Surrogate-model predictions

crystal, functional, remark, result
hexagonal Hf(10-11) deposited on cubic ScPd3(100), ML-estimated r²SCAN+rVV10, -, ideal work of separation (W_sep) 4.71 J/m²
trigonal BaMg2Bi2(10-11) deposited on cubic Ag2O(100), ML-estimated r²SCAN+rVV10, -, ideal work of separation (W_sep) 2.01 J/m²
Fddd TiSi2(111) on Pm-3m LuMg(100), ML-estimated r²SCAN+rVV10, -, ideal work of separation (W_sep) 3.17 J/m²
Cmcm ZrSi2(010) on Fm-3m HfC(100), ML-estimated r²SCAN+rVV10, -, ideal work of separation (W_sep) 2.49 J/m²
CrB-type TaB(010) deposited on AlB2-type YSi2(10-10), ML-estimated r²SCAN+rVV10, -, ideal work of separation (W_sep) 4.22 J/m²
Cmcm HfTe5(010) on P-3m1 La2O3(0001), ML-estimated r²SCAN+rVV10, this method failed a lab check: work of separation, ideal work of separation (W_sep) 0.31 J/m²
I4/mmm SrGa4(101) on P42/mnm MnO2(100), ML-estimated r²SCAN+rVV10, this method failed a lab check: work of separation, ideal work of separation (W_sep) 2.08 J/m²
Pm-3m BaSnO3(110) on Pm-3m KMgH3(110), ML-estimated r²SCAN+rVV10, -, ideal work of separation (W_sep) 2.51 J/m²
Pm-3m YAg(110) on R-3m CaCN2(01-12), ML-estimated r²SCAN+rVV10, this method failed a lab check: work of separation, ideal work of separation (W_sep) 0.91 J/m²
Y(0001) in contact with PtSi(111), ML-estimated r²SCAN+rVV10, "this method has passed no lab check, and failed one on pairs that react", separation work 3.68 J/m²
tetragonal Ir3Si(101) deposited on orthorhombic Sr2PdO3(001), ML-estimated r²SCAN+rVV10, this method failed a lab check: work of separation, ideal work of separation (W_sep) 0.94 J/m²
Ce(111) in contact with MoN(10−11), ML-estimated r²SCAN+rVV10, "this method has passed no lab check, and failed one on pairs that react", separation work 3.45 J/m²
P63/mmc Co(10-11) on Fd-3m LaNi2(111), ML-estimated r²SCAN+rVV10, -, ideal work of separation (W_sep) 3.14 J/m²
Ag(111) in contact with TaSi2(0001), ML-estimated r²SCAN+rVV10, "this method has passed no lab check, and failed one on pairs that react", separation work 2.3 J/m²
hexagonal Mn5Ge3(10-10) deposited on scheelite-type CaZnF4(112), ML-estimated r²SCAN+rVV10, this method failed a lab check: work of separation, ideal work of separation (W_sep) 0.88 J/m²
cubic ScPt3(110) deposited on cubic CoSi(110), ML-estimated r²SCAN+rVV10, -, ideal work of separation (W_sep) 3.98 J/m²